Machine-learned estimates follow: all values approximate what the named method would give, and none is a calculation or measurement. Some random noise has been added.

Our estimated r²SCAN estimate of the best-site segregation energy for the tellurium-on-Si substitution located at the Si (001)/ZrW2 (relaxed from COD 1540828) boundary (remark: an idealized interface) is -2.4 eV.
The short answer is that the estimated r²SCAN best-site segregation energy for an interstitial chlorine atom at the Ge (111) face beneath a layer of Be (remark: an idealized interface) is -0.4 eV.
Property: minimum segregation energy (interface minus semiconductor interior, at the most favourable site); system: an interstitial scandium atom where NiSi2 (fluorite type) meets Si (110) (remark: an idealized interface); estimated r²SCAN value: -1.95 eV.
Going by estimated r²SCAN, the interfacial segregation energy for the YIr/Si (001) heterointerface hosting a single niobium interstitial (remark: an idealized interface) should be -1.5 eV.
Density functional theory with estimated r²SCAN puts the energy of segregation (dopant at the optimal interface site minus dopant in the semiconductor) for an interface between Ti and Si (001) containing a single aluminum interstitial (remark: an idealized interface) at about -2.6 eV.
Method: estimated r²SCAN; property: energy of segregation (dopant at the optimal interface site minus dopant in the semiconductor); structure: the NiSi2/Ge (111) interface with substitutional silicon (remark: an idealized interface); value: about -0.2 eV.
This section concerns a single beryllium atom replacing Si at the buried interface of amorphous Hf0.7Al0.3O1.59N0.18-covered SiGe (001) (remark: an idealized interface; a learned potential made the glass), whose dopant segregation energy (positive if the dopant prefers the semiconductor interior to every interface site) in estimated r²SCAN is -0.52 eV.
